These calculated values have been blurred a little, so none is exact

{"formula": "gallium nitride (GaN)", "case": "V(Ga)-Mn(Ga) associate", "xc": "approximate DFT-HSE06", "(1+/0) level's depth below the conduction band minimum [eV]": 2.31}
{"formula": "silicon (Si)", "case": "C(i)-Sb(Si) associate", "xc": "approximate DFT-HSE06", "E_bind (Sb(Si)^{1+} + C(i)^{1-} + e⁻ → (Sb(Si)-C(i))^{1-}, energy cost of separating the pair) [eV]": 0.78}
{"formula": "aluminum oxide (Al2O3)", "sg": "#167", "case": "interstitial Hf diffusion, corundum, q = +4", "xc": "approximate DFT-r2SCAN", "remark": "1 of the search's elastic bands or relaxations gave no result, which could hide a lower path", "barrier to long-range migration in three dimensions [eV]": 4.31}
{"formula": "HfZrO4", "sg": "Pc", "case": "Y on Zr's site next to interstitial H, an ordered alloy", "xc": "approximate DFT-HSE06", "(1+/0) level relative to the valence band maximum [eV]": 0.3}
{"formula": "La2O3", "sg": "P-3m1", "case": "Au migration by the interstitial mechanism, hexagonal, charge -1", "xc": "approximate DFT-HSE06", "remark": "In r2SCAN a form with the displaced host atom further from the guest, or the host further rearranged, lies up to 0.2 eV below the lowest compact form", "barrier to migration along the (0 0 1) plane [eV]": 1.02}
{"formula": "monoclinic hafnia", "case": "F(i)-Ba(Hf) associate", "xc": "approximate DFT-HSE06", "remark": "Ba_Hf–F_i can rearrange into a lower defect; the host may rearrange around Ba_Hf(+1); a lower state of Ba_Hf(+1) may be missing; F_i(+1) can rearrange into a lower defect; F_i can rearrange into a lower defect", "E_bind (Fermi level at the host's own trapped hole's level, energy cost of separating the pair) [eV]": 0.55}
{"formula": "monoclinic gallium(III) oxide", "case": "V(Ga)-Sn(Ga) associate", "xc": "approximate DFT-HSE06", "remark": "Sn_Ga–v_Ga can rearrange into a lower defect; v_Ga can rearrange into a lower defect", "E_bind (Sn(Ga)^{1+} + V(Ga)^{3-} → (Sn(Ga)-V(Ga))^{2-}, energy cost of separating the pair) [eV]": 1.52}
{"formula": "indium phosphide (InP)", "case": "Sn(In)-P(In) associate", "xc": "approximate DFT-HSE06", "E_bind (Fermi level at the conduction band minimum, energy cost of separating the pair) [eV]": 0.18}
{"formula": "cubic yttria", "case": "Hf(Y)-Ca(Y) associate", "xc": "approximate DFT-HSE06", "E_bind (Ca(Y)^{1-} + Hf(Y)^{1+} → (Ca(Y)-Hf(Y))^{0}, energy cost of separating the pair) [eV]": 0.16}
{"formula": "Au", "sg": "Fm-3m", "case": "H migration by the interstitial mechanism, fcc", "xc": "approximate DFT-r2SCAN", "barrier to long-range migration in three dimensions [eV]": 0.19}
{"formula": "ZrO2", "sg": "P42/nmc", "case": "H migration by the interstitial mechanism, tetragonal, charge -1", "xc": "approximate DFT-r2SCAN", "barrier to long-range migration in three dimensions [eV]": 1.43}
{"formula": "aluminum (Al)", "case": "Au–vacancy pair moving on the Al sublattice", "xc": "approximate DFT-r2SCAN", "barrier to long-range migration in three dimensions [eV]": 0.96}
{"formula": "zinc oxide (ZnO)", "case": "Si(Zn)-Al(Zn) associate", "xc": "approximate DFT-HSE06", "E_bind (Fermi level at the conduction band minimum, energy cost of separating the pair) [eV]": -1.06}
{"formula": "beryllium oxide (BeO)", "sg": "#186", "case": "interstitial Pd diffusion, wurtzite, q = 0", "xc": "approximate DFT-HSE06", "barrier to migration along the (0 0 1) plane [eV]": 0.34}
{"formula": "α-quartz germania", "case": "N(O)-F(O) associate", "xc": "approximate DFT-HSE06", "remark": "F_O–N_O(0) has rearranged away from the named sites", "E_bind (Fermi level in the middle of the gap, energy cost of separating the pair) [eV]": 1.9}
{"formula": "boron arsenide (BAs)", "sg": "#216", "case": "interstitial W diffusion, zinc-blende, q = 0", "xc": "approximate DFT-r2SCAN", "remark": "In r2SCAN the search met a form with two or more host atoms on other elements' sites, 2.8 eV under the path's top", "barrier to long-range migration in three dimensions [eV]": 3.05}
{"formula": "zinc selenide (ZnSe)", "case": "interstitial F diffusion, q = -1", "xc": "approximate DFT-r2SCAN", "barrier to long-range migration in three dimensions [eV]": 1.26}
{"formula": "copper(I) oxide (Cu2O)", "sg": "#224", "case": "H(i)-Na(Cu) associate", "xc": "approximate DFT-HSE06", "E_bind (neutral pair from neutral constituents, energy cost of separating the pair) [eV]": -0.28}
{"formula": "zinc-blende GaAs", "sg": "F-43m", "case": "In on Ga's site next to interstitial Li", "xc": "approximate DFT-HSE06", "E_bind (Fermi level at the valence band maximum, energy cost of separating the pair) [eV]": -0.21}
{"formula": "boron nitride (BN)", "sg": "#216", "case": "S(N)-C(B) associate", "xc": "approximate DFT-HSE06", "remark": "C_B–S_N(-2) can rearrange into a lower defect; C_B–S_N(-2) has rearranged away from the named sites; C_B–S_N can rearrange into a lower defect", "E_bind (C(B)^{1-} + S(N)^{1+} + 2 e⁻ → (C(B)-S(N))^{2-}, energy cost of separating the pair) [eV]": 1.63}
{"formula": "cubic diamond (carbon)", "case": "S(C)-Ge(C) associate", "xc": "approximate DFT-HSE06", "(0/1-) level relative to the valence band maximum [eV]": 5.05}
{"formula": "calcium fluoride (CaF2)", "sg": "#225", "case": "interstitial P diffusion, fluorite-type, q = +5", "xc": "approximate DFT-r2SCAN", "remark": "7 of the search's elastic bands or relaxations gave no result, which could hide a lower path; In r2SCAN a form with the displaced host atom further from the guest, or the host further rearranged, lies up to 0.1 eV below the lowest compact form; In r2SCAN the search met a form with two or more host atoms on other elements' sites, 2.6 eV under the path's top", "barrier to long-range migration in three dimensions [eV]": 2.63}
{"formula": "rhodium metal (Rh)", "case": "Si–vacancy pair moving on the Rh sublattice", "xc": "approximate DFT-r2SCAN", "barrier to long-range migration in three dimensions [eV]": 1.32}
{"formula": "alpha-quartz silica", "case": "Al(Si) defect", "xc": "approximate DFT-HSE06", "(1+/0) level relative to the valence band maximum [eV]": 0.74}
{"formula": "zinc telluride (ZnTe)", "case": "Li–vacancy pair moving on the Zn sublattice, q = -3", "xc": "approximate DFT-HSE06", "remark": "The guest and the vacancy have formal charges of one sign, so they may repel, and be kept together only by the definition", "barrier to long-range migration in three dimensions [eV]": 1.38}
{"formula": "zircon-type hafnium silicate", "case": "V(O)-Al(Si) associate", "xc": "approximate DFT-HSE06", "E_bind (Al(Si)^{1-} + V(O)^{1-} → (Al(Si)-V(O))^{2-}, energy cost of separating the pair) [eV]": -0.64}
{"formula": "aluminum nitride (AlN)", "case": "N(i) defect", "xc": "approximate DFT-HSE06", "(2+/1+) level relative to the valence band maximum [eV]": 0.6}
{"formula": "scandia (Sc2O3)", "sg": "#206", "case": "Zn–vacancy pair moving on the Sc sublattice, bixbyite, q = -4", "xc": "approximate DFT-HSE06", "remark": "The guest and the vacancy have formal charges of one sign, so they may repel, and be kept together only by the definition", "barrier to long-range migration in three dimensions [eV]": 2.35}
{"formula": "4H-SiC", "sg": "P63mc", "case": "vanadium (V, which isn't a vacancy) on Si's site next to interstitial C", "xc": "approximate DFT-HSE06", "(3+/2+) level relative to the valence band maximum [eV]": 0.46}
{"formula": "2H-tungsten diselenide", "case": "V(Se)-Re(W) associate", "xc": "approximate DFT-HSE06", "remark": "the donor level of Re_W is probably too deep", "E_bind (Re(W)^{0} + V(Se)^{1-} → (Re(W)-V(Se))^{1-}, energy cost of separating the pair) [eV]": 0.72}
{"formula": "gallium phosphide (GaP)", "case": "interstitial Mn diffusion, q = +2, unpaired electrons: 5", "xc": "approximate DFT-r2SCAN", "barrier to long-range migration in three dimensions [eV]": 0.82}
{"formula": "beta-silicon nitride", "case": "O(i)-P(Si) associate", "xc": "approximate DFT-HSE06", "E_bind (neutral pair from neutral constituents, energy cost of separating the pair) [eV]": 3.56}